Approximate values from a learned model for known or invented materials.

compound  theory  remark  n-type SBH [eV]
film of In (101) (I4/mmm) on SnO (001) (P4/nmm)  ML-r2SCAN+rVV10 with HSE06 band edges  this method failed a lab check  -0.23
film of CrO2 (110) (P4_2/mnm) on HfO2 (11-1) (P2_1/c)  ML-r2SCAN+rVV10 with HSE06 band edges  this method failed a lab check  3.98
film of PtGe (001) (Pnma) on BaAgP (10-10) (P6_3/mmc)  ML-r2SCAN+rVV10 with HSE06 band edges  this method failed a lab check  0.65
film of TiAlN2 (001) (P4/mmm) [rock salt (100)] on Te2SO7 (010) (Pmn2_1)  ML-r2SCAN+rVV10 with HSE06 band edges  this method failed a lab check  1.76
film of Co2FeGa (110) (Fm-3m) on HfSe3 (001) (P2_1/m)  ML-r2SCAN+rVV10 with HSE06 band edges  this method failed a lab check  0.10
film of Ti2GaC (0001) (P6_3/mmc) on Gd2Ti2O7 (110) (Fd-3m)  ML-r2SCAN+rVV10 with HSE06 band edges  this method failed a lab check; 4f levels left out  0.56
film of YB4 (100) (P4/mbm) on CaHCl (001) (P4/nmm)  ML-r2SCAN+rVV10 with HSE06 band edges  this method failed a lab check  1.35
film of Pd2B (101) (Pnnm) on MoS2 (0001) (R3m)  ML-r2SCAN+rVV10 with HSE06 band edges  this method failed a lab check  0.59
Fm-3m ZrB12(110) on Pnma Ca2Sn(001)  ML-r2SCAN+rVV10 with HSE06 band edges  this method failed a lab check  0.55
film of FeAl6 (001) (Cmcm) on As2S3 (010) (P2_1/c)  ML-r2SCAN+rVV10 with HSE06 band edges  this method failed a lab check  1.42
Im-3m Cr(100) on P-6m2 InSe(0001)  ML-r2SCAN+rVV10 with HSE06 band edges  this method failed a lab check  0.71
Pmmn Ag3Sn(021) on F-43m TiPtGe(100)  ML-r2SCAN+rVV10 with HSE06 band edges  this method failed a lab check  0.97
Fm-3m VN(100) on F-43m AlAs(110)  ML-r2SCAN+rVV10 with HSE06 band edges  this method failed a lab check  0.99
film of Mo3Si (110) (Pm-3n) on WS2 (0001) (P6_3/mmc)  ML-r2SCAN+rVV10 with HSE06 band edges  this method failed a lab check  0.61
film of Mo3Ge (100) (Pm-3n) on ZrSe2 (0001) (P-3m1)  ML-r2SCAN+rVV10 with HSE06 band edges  this method failed a lab check  0.18
film of VN (100) (Fm-3m) on SrF2 (110) (Fm-3m), fit 2  ML-r2SCAN+rVV10 with HSE06 band edges  this method failed a lab check  2.73
film of RhSi (110) (P2_13) on TmOI (001) (P4/nmm)  ML-r2SCAN+rVV10 with HSE06 band edges  this method failed a lab check; 4f levels left out  1.96
film of PtGe (001) (Pnma) on AlP (110) (F-43m)  ML-r2SCAN+rVV10 with HSE06 band edges  this method failed a lab check  0.91
film of La (0001) (P6_3/mmc) on Lu2O3 (110) (Ia-3)  ML-r2SCAN+rVV10 with HSE06 band edges  this method failed a lab check  1.07
P6/mmm TaB2(10-11) on R-3 CaSnF6(01-12)  ML-r2SCAN+rVV10 with HSE06 band edges  this method failed a lab check  1.08
film of BaPd (010) (Cmcm) on CdS (110) (F-43m)  ML-r2SCAN+rVV10 with HSE06 band edges  this method failed a lab check  0.10
P42/mnm TaO2(110) on F-43m AlSb(110)  ML-r2SCAN+rVV10 with HSE06 band edges  this method failed a lab check  1.04
film of Nb5N6 (10-10) (P6_3/mcm) on GeSe (100) (Pnma)  ML-r2SCAN+rVV10 with HSE06 band edges  this method failed a lab check  0.27
film of Co (100) (Fm-3m) on BaMg2Sb2 (10-11) (P-3m1)  ML-r2SCAN+rVV10 with HSE06 band edges  this method failed a lab check  0.23
Pmmn RuB2(110) on Fm-3m LiF(100)  ML-r2SCAN+rVV10 with HSE06 band edges  this method failed a lab check  5.58
film of ErAs (100) (Fm-3m) on GeTe (100) (Fm-3m)  ML-r2SCAN+rVV10 with HSE06 band edges  this method failed a lab check; 4f levels left out  0.40
I4/mcm W2B(101) on R-3m CdCl2(0001)  ML-r2SCAN+rVV10 with HSE06 band edges  this method failed a lab check  0.26
film of Nb6C5 (11-1) (C2/m) on Ag3AsS3 (11-20) (R3c)  ML-r2SCAN+rVV10 with HSE06 band edges  this method failed a lab check  1.22
film of Au (110) (Fm-3m) on AlPO4 (0001) (P3_121)  ML-r2SCAN+rVV10 with HSE06 band edges  this method failed a lab check  4.05
P-62m TaN(10-11) on Pnma GdScO3(001)  ML-r2SCAN+rVV10 with HSE06 band edges  this method failed a lab check; 4f levels left out  2.50
film of Al (110) (Fm-3m) on LuTaO4 (11-1) (P2/c)  ML-r2SCAN+rVV10 with HSE06 band edges  this method failed a lab check  0.90
P63/mmc Dy(10-11) on Cm ScAl3N4(010) [wurtzite (11-20)]  ML-r2SCAN+rVV10 with HSE06 band edges  this method failed a lab check; 4f levels left out  1.93